Learned estimates of DFT results for materials that may not exist

MoB on top of AlGaN2 (000-1) | ML-r2SCAN with HSE06 band edges (remark: this method failed a lab check) | electron barrier 1.31 eV
As1 Mo1 Tc2 (112) (space group Cmcm) | ML-DFT (r2SCAN) | surface energy 1.67 J/m²
Cl2 O25 Re3 Sb5 (space group I-4), substitutional iridium impurity at the antimony site (Ir_Sb) | ML-DD-RSH-CAM (remark: further charges may be stable) | transition level above valence band (0/-1) 2.88 eV
amorphous Ho0.6Si0.4O1.7 on GaN | ML-r2SCAN with hybrid band edges (remark: a learned potential made the glass; this method failed a lab check; 4f levels left out) | electron barrier 2.53 eV
Hg1 Mg2 Te3 (space group P6_1) | ML-DFT (r2SCAN) | hole mass 1.00 m_e
La1 Pt1 Zn4 (space group Pmma) | ML-DFT (PBEsol) | shear modulus 32.2 GPa
LaAlGe3 (space group P63/mmc), (10-10) surface | ML-RPBE | adsorption energy of H by RPBE -0.04 eV
Se2 Sn1 Te5 Zr3 (0001) (space group P31m) | ML-r2SCAN+rVV10 | surface energy 0.13 J/m²